1. amorphous Ge₈As₂₀Se₇₂: ML-r2SCAN with HSE06's shift (remark: a learned potential made the glass; this method failed a lab check) predicted Tauc band gap 1.65 eV
2. amorphous Ge₄₅Si₉As₂₄S₂₂: ML-r2SCAN with HSE06's shift (remark: a learned potential made the glass; this method failed a lab check) predicted Tauc band gap 0.66 eV
3. amorphous As46Se37Te13Si4: ML-r2SCAN with HSE06's shift (remark: a learned potential made the glass; this method failed a lab check) predicted Tauc band gap 1.20 eV
4. amorphous (SiO₂)₀.₈₁₇(Na₂O)₀.₁₀₇(In₂O₃)₀.₀₇₇: ML-r2SCAN with HSE06's shift (remark: a learned potential made the glass; this method failed a lab check) predicted Tauc band gap 4.91 eV
5. amorphous (Ta₂O₅)₀.₃₀₇(HfO₂)₀.₄₇₁(BaO)₀.₂₂₂: ML-r2SCAN with HSE06's shift (remark: a learned potential made the glass; this method failed a lab check) predicted Tauc band gap 4.97 eV
6. amorphous Ge₄₆Te₂₁Se₃₃: ML-r2SCAN with HSE06's shift (remark: a learned potential made the glass; this method failed a lab check) predicted Tauc band gap 0.65 eV
7. amorphous Ga₁₀Ag₅Ge₂₈Se₅₇: ML-r2SCAN with HSE06's shift (remark: a learned potential made the glass; this method failed a lab check) predicted Tauc band gap 1.25 eV
8. amorphous Al45Hf45Sr10 oxide: ML-r2SCAN with HSE06's shift (remark: a learned potential made the glass; this method failed a lab check) predicted Tauc band gap 5.73 eV
9. amorphous (Al₂O₃)₀.₉(P₂O₅)₀.₁: ML-r2SCAN with HSE06's shift (remark: a learned potential made the glass; this method failed a lab check) predicted Tauc band gap 5.86 eV
10. amorphous Si68Zr25Ba7 oxide: ML-r2SCAN with HSE06's shift (remark: a learned potential made the glass; this method failed a lab check) predicted Tauc band gap 5.91 eV
11. amorphous Ge₃₂As₄₄Te₂₄: ML-r2SCAN with HSE06's shift (remark: a learned potential made the glass; this method failed a lab check) predicted Tauc band gap 0.50 eV
12. amorphous (ZrO₂)₀.₇₉₂(TiO₂)₀.₁₆₇(Ga₂O₃)₀.₀₄₂: ML-r2SCAN with HSE06's shift (remark: a learned potential made the glass; this method failed a lab check) predicted Tauc band gap 4.48 eV
13. amorphous Al84Y16 oxide: ML-r2SCAN with HSE06's shift (remark: a learned potential made the glass; this method failed a lab check) predicted Tauc band gap 5.81 eV
14. amorphous Mg₂₂As₈Te₇₀: ML-r2SCAN with HSE06's shift (remark: a learned potential made the glass; this method failed a lab check) predicted Tauc band gap 0.99 eV
15. amorphous Nb47K30Si23 oxide: ML-r2SCAN with HSE06's shift (remark: a learned potential made the glass; this method failed a lab check) predicted Tauc band gap 4.45 eV
16. amorphous Hf97Nb3 oxide: ML-r2SCAN with HSE06's shift (remark: a learned potential made the glass; this method failed a lab check) predicted Tauc band gap 4.90 eV
17. amorphous (Ta₂O₅)₀.₆₉(Sc₂O₃)₀.₃₁: ML-r2SCAN with HSE06's shift (remark: a learned potential made the glass; this method failed a lab check) predicted Tauc band gap 4.79 eV
18. amorphous Si₀.₈₄Zr₀.₁₆ON₀.₆₆₇: ML-r2SCAN with HSE06's shift (remark: a learned potential made the glass; this method failed a lab check) predicted Tauc band gap 3.92 eV
19. amorphous (La₂O₃)₀.₅₂₇(TeO₂)₀.₃₂₁(HfO₂)₀.₁₅₃: ML-r2SCAN with HSE06's shift (remark: a learned potential made the glass; this method failed a lab check) predicted Tauc band gap 3.97 eV
20. amorphous Si₁₄As₁₉Sb₁₄Te₅₃: ML-r2SCAN with HSE06's shift (remark: a learned potential made the glass; this method failed a lab check) predicted Tauc band gap 0.86 eV
21. amorphous Sn24Si16Ga22Se38: ML-r2SCAN with HSE06's shift (remark: a learned potential made the glass; this method failed a lab check) predicted Tauc band gap 0.72 eV
22. amorphous Ni61Si24Sr15 oxide: ML-r2SCAN with HSE06's shift (remark: a learned potential made the glass; this method failed a lab check) predicted Tauc band gap 4.38 eV
23. amorphous (SnO₂)₀.₇₆₆(GeO₂)₀.₁₇(Ga₂O₃)₀.₀₆₄: ML-r2SCAN with HSE06's shift (remark: a learned potential made the glass; this method failed a lab check) predicted Tauc band gap 2.41 eV
24. amorphous Si₀.₅₁Mg₀.₄₉O₀.₇₀₈N₀.₅₃₄: ML-r2SCAN with HSE06's shift (remark: a learned potential made the glass; this method failed a lab check) predicted Tauc band gap 4.74 eV
25. amorphous Hf40Te31Co23Zr6 oxide: ML-r2SCAN with HSE06's shift (remark: a learned potential made the glass; this method failed a lab check) predicted Tauc band gap 3.99 eV
26. amorphous (TiO₂)₀.₇₃(SiO₂)₀.₁₇(HfO₂)₀.₁: ML-r2SCAN with HSE06's shift (remark: a learned potential made the glass; this method failed a lab check) predicted Tauc band gap 4.16 eV
27. amorphous Ge₄₀Si₁₅Te₅S₄₀: ML-r2SCAN with HSE06's shift (remark: a learned potential made the glass; this method failed a lab check) predicted Tauc band gap 0.90 eV
28. amorphous (Ta₂O₅)₀.₄₃₂(WO₃)₀.₄(B₂O₃)₀.₁₆₈: ML-r2SCAN with HSE06's shift (remark: a learned potential made the glass; this method failed a lab check) predicted Tauc band gap 4.28 eV
29. amorphous Si₀.₆Hf₀.₄ON₀.₆₆₇: ML-r2SCAN with HSE06's shift (remark: a learned potential made the glass; this method failed a lab check) predicted Tauc band gap 4.16 eV
30. amorphous Ta36Ga36Ti18Ca10 oxide: ML-r2SCAN with HSE06's shift (remark: a learned potential made the glass; this method failed a lab check) predicted Tauc band gap 4.52 eV
31. amorphous As26Bi6Se35Te33: ML-r2SCAN with HSE06's shift (remark: a learned potential made the glass; this method failed a lab check) predicted Tauc band gap 0.98 eV
32. amorphous Ta55Co28W17 oxide: ML-r2SCAN with HSE06's shift (remark: a learned potential made the glass; this method failed a lab check) predicted Tauc band gap 4.25 eV